ML-r²SCAN + SOC predicts that cubic manganese nitrate (Mn(NO3)2) (Pa-3) has a conduction band spin-splitting energy of 0 meV.
ML-r²SCAN + SOC gives orthorhombic rubidium triiodide (RbI3) (Pnma) a conduction band spin-splitting energy of 0 meV.